formula & symmetry & theory & remark & estimated band gap [eV] \\
\hline
ReTiGd(PO4)2 & P-1 & ML-hybrid DFT (HSE06) & - & 1.99 \\
C6H2N3O7Tl & P2_1/c & ML-hybrid DFT (HSE06) & - & 2.85 \\
LaRhS3 & Pnma & ML-hybrid DFT (HSE06) & - & 1.21 \\
Ba2CrBiO6 & I4/mmm & ML-hybrid DFT (HSE06) & - & 1.53 \\
Cs3RbSn2P2 & Pm & ML-hybrid DFT (HSE06) & - & 0.87 \\
LiYSe2 & R-3m & ML-HSE06+D3 & - & 2.39 \\
Cs2SiI6 & Fm-3m & ML-GW (G₀W₀@r2SCAN) & - & 1.82 \\
Ac2Nb6PbO12 & P-1 & ML-hybrid DFT (HSE06) & - & 0.86 \\
Mg2Zr4Ga3W9N8 & P4mm & ML-hybrid DFT (HSE06) & - & 0.00 \\
Cs4Li4CrMo3O16 & P-43m & ML-hybrid DFT (HSE06) & - & 4.68 \\
AgRuO(PO4) & P31c & ML-hybrid DFT (HSE06) & - & 1.81 \\
CrGa(AsO4)2 & I-4 & ML-hybrid DFT (HSE06) & - & 4.09 \\
K6I5Br & C2/m & ML-hybrid DFT (HSE06) & - & 5.01 \\
ZnCrF5 & P-1 & ML-hybrid DFT (HSE06) & - & 4.97 \\
In2Cu2HfS4 & C2/m & ML-hybrid DFT (HSE06) & - & 0.84 \\
Bi2O2FBr & P4mm & ML-hybrid DFT (HSE06) & - & 3.36 \\
KZnBiS3 & Cmcm & ML-hybrid DFT (HSE06) & - & 2.11 \\
Rb2SnH5F & I4mm & ML-hybrid DFT (HSE06) & - & 3.65 \\
CsCuSmV6 & R3 & ML-hybrid DFT (HSE06) & 4f levels left out & 0.00 \\
HKI3Br & P1 & ML-hybrid DFT (HSE06) & - & 2.35 \\
Na2Ti(TaO4)2 & P-3 & ML-hybrid DFT (HSE06) & - & 5.27 \\
MgNiZrO4 & P21/c & ML-hybrid DFT (HSE06) & - & 4.68 \\
CsLaS4 & P4/nbm & ML-hybrid DFT (HSE06) & - & 2.25 \\
RbGdMnS3 & Cmcm & ML-hybrid DFT (HSE06) & - & 3.17 \\